Estimates for ideal, clean interfaces

Ta (110) on C54-structured TiSi2 (111) by estimated r²SCAN+rVV10 (remark: this method has passed no lab check, and failed one on pairs that react) => work of separation W_sep 4 J/m²
I4/mcm Zr2Ni (110) grown on Pm-3m PrB6 (111) by estimated r²SCAN+rVV10 => work of separation W_sep 3.2 J/m²